Estimated by a model fitted to DFT

{"formula": "rutile GeO2", "sg": "P42/mnm", "case": "Ti on Ge's site next to a vacancy of O", "xc": "estimated HSE06", "binding energy (positive if they attract) (Ti_Ge(0) + v_O(+2) → Ti_Ge–v_O(+2)) [eV]": 0.03}
{"formula": "bixbyite yttrium(III) oxide", "case": "Nb–O complex (Nb(Y)–O(i))", "xc": "ML-HSE06", "binding energy (positive if they attract) (Nb_Y(+2) + O_i(-2) → Nb_Y–O_i(0)) [eV]": 1.52}
{"formula": "zircon-type hafnium orthosilicate", "case": "Na–Ti complex (Na(Si)–Ti(Hf))", "xc": "estimated HSE06", "binding energy (positive if they attract) (Na_Si(+1) + Ti_Hf(0) → Na_Si–Ti_Hf(+1)) [eV]": 0.96}
{"formula": "diamond cubic Si", "sg": "Fd-3m", "case": "B on Si's site next to Pd on Si's site", "xc": "estimated HSE06", "binding energy (positive if they attract) (B_Si(-1) + Pd_Si(+2) → B_Si–Pd_Si(+1)) [eV]": 0.71}
{"formula": "α-quartz silicon dioxide", "case": "Sr–Cr complex (Sr(Si)–Cr(i))", "xc": "ML-estimated HSE06", "binding energy (positive if they attract) (Sr_Si(-1) + Cr_i(+2) → Sr_Si–Cr_i(+1)) [eV]": 4.03}
{"formula": "zinc-blende Si0.5Ge0.5", "case": "P–Se complex (P(Si)–Se(Si)), ordered alloy", "xc": "ML-estimated HSE06", "binding energy (positive if they attract) (between neutral defects) [eV]": 0.27}
{"formula": "ordered Hf0.5Zr0.5O2", "sg": "Pc", "case": "Ga–Re complex (Ga(Zr)–Re(Zr)), ordered alloy", "xc": "ML-predicted HSE06", "binding energy (positive if they attract) (Ga_Zr(-1) + Re_Zr(-2) → Ga_Zr–Re_Zr(-3)) [eV]": -0.09}
{"formula": "C (carbon)", "sg": "Fd-3m", "case": "Sn–Fe complex (Sn(C)–Fe(i))", "xc": "surrogate HSE06", "binding energy (positive if they attract) (Sn_C(0) + Fe_i(+2) → Sn_C–Fe_i(+2)) [eV]": 0.79}
{"formula": "monoclinic ZrO2", "sg": "P21/c", "case": "B on Zr's site next to a vacancy of O", "xc": "surrogate HSE06", "binding energy (positive if they attract) (B_Zr(-1) + v_O(+1) → B_Zr–v_O(0)) [eV]": 1.03}
{"formula": "baddeleyite-type hafnium dioxide", "case": "Na–C complex (Na(Hf)–C(i))", "xc": "ML-predicted HSE06", "binding energy (positive if they attract) (between neutral defects) [eV]": 7.51}
{"formula": "wurtzite aluminium nitride", "case": "Cl–Mg complex (Cl(N)–Mg(Al))", "xc": "ML-estimated HSE06", "binding energy (positive if they attract) (Cl_N(0) + Mg_Al(-1) → Cl_N–Mg_Al(-1)) [eV]": 0.54}
{"formula": "wurtzite gallium(III) nitride", "case": "Fe–Ti complex (Fe(Ga)–Ti(Ga))", "xc": "ML-predicted HSE06", "binding energy (positive if they attract) (Fe_Ga(-1) + Ti_Ga(+1) → Fe_Ga–Ti_Ga(0)) [eV]": 0.71}
{"formula": "bixbyite indium sesquioxide", "sg": "Ia-3", "case": "defect pair of H in an interstitial position and vanadium in an interstitial position", "xc": "ML-estimated HSE06", "binding energy (positive if they attract) (H_i(+1) + vanadium_i(+1) → H_i–vanadium_i(+2)) [eV]": -0.08}
{"formula": "zinc-blende gallium(III) arsenide", "case": "Mg–C complex (Mg(Ga)–C(i))", "xc": "ML-HSE06", "binding energy (positive if they attract) (Mg_Ga(-1) + C_i(+2) → Mg_Ga–C_i(+1)) [eV]": 1.1}
{"formula": "3C-carborundum", "case": "Bi–Mg complex (Bi(Si)–Mg(Si))", "xc": "ML-HSE06", "binding energy (positive if they attract) (Bi_Si(+1) + Mg_Si(-1) → Bi_Si–Mg_Si(0)) [eV]": 0.53}
{"formula": "cubic scandium(III) oxide", "case": "P–Na complex (P(Sc)–Na(i))", "xc": "ML-predicted HSE06", "binding energy (positive if they attract) (P_Sc(0) + Na_i(+1) → P_Sc–Na_i(+1)) [eV]": 0.6}
{"formula": "rhombohedral lanthanum aluminum oxide", "sg": "R-3c", "case": "Ba–Li complex (Ba(Al)–Li(Al))", "xc": "ML-HSE06", "binding energy (positive if they attract) (Ba_Al(0) + Li_Al(-2) → Ba_Al–Li_Al(-2)) [eV]": 0.51}
{"formula": "theta-aluminium oxide", "case": "Cd–N complex (Cd(Al)–N(O))", "xc": "ML-estimated HSE06", "binding energy (positive if they attract) (Fermi level at the valence band's top) [eV]": 1.6}
{"formula": "zincite (zinc(II) oxide)", "case": "vacancy–Cl complex (v(O)–Cl(i))", "xc": "ML-HSE06", "binding energy (positive if they attract) (v_O(+2) + Cl_i(+1) → v_O–Cl_i(+3)) [eV]": -0.63}
{"formula": "hexagonal La2O3", "sg": "P-3m1", "case": "F on O's site next to Lu on La's site", "xc": "ML-estimated HSE06", "binding energy (positive if they attract) (F_O(+1) + Lu_La(0) → F_O–Lu_La(+1)) [eV]": 0.11}
{"formula": "zinc-blende gallium(III) phosphide", "case": "vacancy–F complex (v(P)–F(i))", "xc": "surrogate HSE06", "binding energy (positive if they attract) (Fermi level at mid-gap) [eV]": 1.81}
{"formula": "molybdenite (molybdenum(IV) sulfide)", "sg": "P63/mmc", "case": "P–Sn complex (P(S)–Sn(Mo))", "xc": "estimated HSE06", "binding energy (positive if they attract) (Fermi level at mid-gap) [eV]": -0.23}
{"formula": "CuAu-type In0.5Ga0.5As", "case": "Mn–Ni complex (Mn(i)–Ni(i)), ordered alloy", "xc": "ML-predicted HSE06", "binding energy (positive if they attract) (Mn_i(+2) + Ni_i(0) → Mn_i–Ni_i(+2)) [eV]": 0.23}
{"formula": "beta-gallia", "sg": "C2/m", "case": "Al–F complex (Al(Ga)–F(i))", "xc": "surrogate HSE06", "binding energy (positive if they attract) (Al_Ga(0) + F_i(0) → Al_Ga–F_i(0)) [eV]": 0.12}